Estimates from a network trained on simulations.

ML-r²SCAN+U+rVV10 gives K2WCl4F2 [C2/m] a CBM effective mass of 19.7 m_0.
ML-r2SCAN gives NaGeS2 [P2/m] a CBM effective mass of 0.48 m_0.